Wherever a method is named below, the value is a machine-learned estimate of what it would give, not a calculation or measurement. Some random noise has been added.

We report the ML-estimated r2SCAN interfacial segregation energy for the Ni interstitial at the interface between Be and Ge (110) (remark: an idealized interface) as -1.6 eV.
Within ML-estimated r2SCAN, the bulk-to-interface transfer energy (dopant energy at the best interface site minus that in the semiconductor) for interstitial Pt at an interface site in the Zr5Si3/Si (111) stack (remark: an idealized interface) comes to -1.9 eV.
Entry for substitutional B at an interface site in the Na/Si (110) stack (remark: an idealized interface): ML-estimated r2SCAN segregation energy (energy change on moving the dopant from inside the semiconductor to its most stable interface site) = -0.5 eV.
According to ML-estimated r2SCAN, the dopant segregation energy for an interstitial C atom at the interface of CuTe on Si (001) (remark: an idealized interface) equals -1.4 eV.
Note on the S interstitial at the Sr5Si3/SiGe (001) interface (remark: an idealized interface): solute segregation energy (energy with the dopant at its preferred interface site less that with it in the semiconductor) with ML-estimated r2SCAN is about -6.1 eV.
Here the minimum segregation energy (interface minus semiconductor interior, at the most favourable site) for the B-on-Si substitution at the buried interface of Y2In-covered Si (111) (remark: an idealized interface) is given by ML-estimated r2SCAN as -1.37 eV.
ML-estimated r2SCAN puts the segregation energy (final minus initial energy as the dopant leaves the semiconductor interior for the best interface site) for a single Ni interstitial at the junction of Ru and Ge (111) (remark: an idealized interface) at -1.0 eV.
Q: What is the ML-estimated r2SCAN dopant segregation energy (positive if the dopant prefers the semiconductor interior to every interface site) for the Nb_i defect placed at the RuB2-on-Ge (001) interface (remark: an idealized interface)? A: about -2.1 eV.
For the interface segregation energy for interstitial Zn at the junction of Sn (white tin) and Ge (001) (remark: an idealized interface), the ML-estimated r2SCAN value is -2.2 eV.
